Predictions of a model fitted to DFT for possibly hypothetical materials.

| Compound | Space group | System | Method | Remark | Result |
|---|---|---|---|---|---|
| BeZnGe2As4 | I-4 | Li on Zn's site, in the growth that favours it most | ML-r2SCAN with HSE06 band edges | further charges may be stable | defect formation energy at mid-gap 0.2 eV |
| Be₃Mn₆H₂O₁₅ | C2/c | Be-site Sr (Sr_Be) | ML-r2SCAN+rVV10 with HSE06 band edges | further charges may be stable | (1+/0) thermodynamic transition level above the valence band edge 0.6 eV |
| Ca3PrTa9O27 | P1 | - | ML-r²SCAN | - | K0 157 GPa |
| gadolinium orthoaluminate | Pnma | - | ML-r2SCAN, quasi-harmonic to first order | - | r²SCAN orientation-averaged coefficient of linear thermal expansion at 300 K 7 ×10⁻⁶ K⁻¹ |
| (110)-oriented Zn₄PS₂Cl surface | I-42m | - | ML-r²SCAN | - | ionization energy 6.1 eV |
| cubic lanthanum tristannide (111) on top of hexagonal lanthanum fluoride selenide (0001) | - | - | ML-r2SCAN+rVV10 with HSE06 band edges | this method failed a lab check | electron barrier height 0.1 eV |
| film of cubic potassium hexafluorosilicate (111) on tetragonal zirconia(101) | - | - | ML-r2SCAN+rVV10 | this method failed a lab check | ideal work of separation 0.3 J/m² |
| interface of lead hafnate with Sr₀.₅Pb₀.₅Hf₀.₇₅Sn₀.₂₅O₃ on Ba₀.₅Pb₀.₅SnO₃(001) | - | - | an ML model of a dielectric-dependent hybrid+SOC | this method failed a lab check | ΔEv (PbHfO₃ relative to Sr₀.₅Pb₀.₅Hf₀.₇₅Sn₀.₂₅O₃) 0.2 eV |
| (11-21)-oriented PtRe₂MoC₂ surface | P-6m2 | - | ML-r²SCAN | - | electron work function 4.8 eV |
| monolayer zirconium disulfide in contact with copper(111) | - | - | ML-r2SCAN+rVV10 with HSE06 band edges | this method failed a lab check | electron barrier height 0.3 eV |
| Y8SiGe3Se3S | Pmm2 | - | ML-r2SCAN+rVV10 | - | modulus of rigidity 55 GPa |
| KTaO3/KTa0.5Sb0.5O3 on AgNbO3(001) | - | - | an ML model of a dielectric-dependent hybrid+SOC | this method failed a lab check | ΔEv (KTaO₃ relative to KTa₀.₅Sb₀.₅O₃) 0.3 eV |
| film of rhombohedral KLaTe₂(11-20) on tetragonal germanium dioxide (100) | - | - | ML-r2SCAN+rVV10 | this method failed a lab check | ideal work of separation 0.8 J/m² |
| Mg₃Y/amorphous hafnium oxide | - | - | ML-r²SCAN | a learned potential made the glass; this method failed a lab check | EWF 3.3 eV |
| interface of calcium titanate with KTa₀.₇₅Nb₀.₂₅O₃ on Ba₀.₅Pb₀.₅Ti₀.₂₅Ge₀.₇₅O₃(001) | - | - | an ML model of a dielectric-dependent hybrid+SOC | this method failed a lab check | ΔEc (KTa₀.₇₅Nb₀.₂₅O₃ relative to CaTiO₃) -0.5 eV |
| Pt₃La₃Sb₄ | I-43d | - | ML-r2SCAN+rVV10 | - | ωp 2.0 eV |